Surrogate-model predictions

With ML-predicted HSE06, we obtain for a substitutional Bi impurity adjacent to a substitutional Fe impurity in carbon in Fd3̄m an Eb (isolated defects minus complex) for (Bi_{C}-Fe_{C})²⁻ formed from Bi_{C}¹⁻ + Fe_{C}¹⁻ of 1.27 eV. Calculations on a substitutional Pt impurity adjacent to a N interstitial in silicon with ML-HSE06 yield an Eb (isolated defects minus complex) for EF at the CBM of 1.34 eV. Calculations on C on the In site adjacent to Sn on the In site in indium phosphide with ML-predicted HSE06 yield an Eb (isolated defects minus complex) for (C_{In}-Sn_{In})²⁺ formed from C_{In}¹⁺ + Sn_{In}¹⁺ of -0.2 eV. With surrogate HSE06, we obtain for B on the Ga site adjacent to a C interstitial in gallium nitride an Eb (isolated defects minus complex) for EF at the CBM of 1.58 eV. Calculations on Bi on Ge's site next to interstitial Li in diamond-cubic Ge in Fd-3m with ML-predicted HSE06 yield an Eb (isolated defects minus complex) for neutral defects of 0.06 eV. Calculations on diffusion of C-site S via C vacancies in 3C-silicon carbide in F4̄3m (2+ charge state) with ML-predicted r²SCAN yield a migration barrier of 5.18 eV. Calculations on C on the O site adjacent to Sr on the Ge site in rutile germanium dioxide in P4₂/mnm with surrogate HSE06 (remark: shallow levels aren't counted) yield a (4+/2+) defect level above the top of the valence band of 1.52 eV. Calculations on W on the In site adjacent to a K interstitial in bixbyite indium oxide in Ia3̄ with ML-predicted HSE06 yield an Eb (isolated defects minus complex) for (W_{In}-Kᵢ)⁴⁺ formed from W_{In}³⁺ + Kᵢ¹⁺ of -1.01 eV. Calculations on Ti on the Zr site adjacent to W on the Zr site in baddeleyite (zirconia) with surrogate HSE06 yield an Eb (isolated defects minus complex) for (Ti_{Zr}-W_{Zr})³⁺ formed from Ti_{Zr}¹⁺ + W_{Zr}²⁺ of -0.04 eV. With ML-predicted HSE06, we obtain for Ag on the Si site adjacent to As on the Si site in low quartz (silica) an Eb (isolated defects minus complex) for (Ag_{Si}-As_{Si})⁰ formed from Ag_{Si}¹⁻ + As_{Si}¹⁺ of 1.67 eV. Calculations on Al on the Zr site adjacent to Ti on the Zr site in ordered Hf₀.₅Zr₀.₅O₂ in Pc (an ordered alloy) with surrogate HSE06 (remark: shallow levels aren't counted) yield a (2−/3−) defect level above the top of the valence band of 5.25 eV. With ML-predicted HSE06, we obtain for As on the O site adjacent to a H interstitial in cubic scandium oxide an Eb (isolated defects minus complex) for (As_{O}-Hᵢ)²⁺ formed from As_{O}¹⁺ + Hᵢ¹⁺ of 0.36 eV. With ML-predicted HSE06, we obtain for Te on the O site adjacent to W on the Hf site in monoclinic hafnium oxide (remark: shallow levels aren't counted) a (3−/4−) defect level below the bottom of the conduction band of 0.03 eV. With ML-r²SCAN, we obtain for diffusion of Mg-site Fe via Mg vacancies in magnesium oxide (neutral charge state) a migration barrier of 2.62 eV. Calculations on As on the Al site adjacent to Ti on the Al site in θ-alumina with ML-HSE06 yield an Eb (isolated defects minus complex) for neutral defects of 0.25 eV. Calculations on a Mn interstitial adjacent to a vanadium interstitial in beta-gallium oxide with surrogate HSE06 yield an Eb (isolated defects minus complex) for EF at the CBM of 0.74 eV. With ML-estimated HSE06, we obtain for Na on the Al site adjacent to Te on the N site in aluminum nitride an Eb (isolated defects minus complex) for (Na_{Al}-Te_{N})¹⁺ formed from Na_{Al}⁰ + Te_{N}¹⁺ of 2.92 eV. Calculations on N on the O site adjacent to Sn on the Ti site in antiferrodistortive strontium titanate with surrogate HSE06 (remark: shallow levels aren't counted) yield a (2+/1−) defect level above the top of the valence band of 1.59 eV. With estimated HSE06, we obtain for antisite Si on the N sublattice adjacent to a K interstitial in sinoite (disilicon dinitride oxide) an Eb (isolated defects minus complex) for (Si_{N}-Kᵢ)²⁺ formed from Si_{N}¹⁺ + Kᵢ¹⁺ of -0.45 eV. With estimated HSE06, we obtain for As on the F site adjacent to a Ni interstitial in fluorite calcium fluoride (remark: shallow levels aren't counted) a (4+/2+) defect level above the top of the valence band of 2.45 eV. Calculations on O on N's site next to Se on N's site in β-Si3N4 in P63/m with surrogate HSE06 yield an Eb (isolated defects minus complex) for neutral defects of 2.35 eV. With ML-HSE06, we obtain for Si on the O site adjacent to a native O interstitial in IGZO in P2/m (an ordered alloy) an Eb (isolated defects minus complex) for EF at the CBM of 0.47 eV. Calculations on Al on Si's site next to Be on Si's site in HfSiO4 in I41/amd with ML-HSE06 yield an Eb (isolated defects minus complex) for neutral defects of 0.98 eV.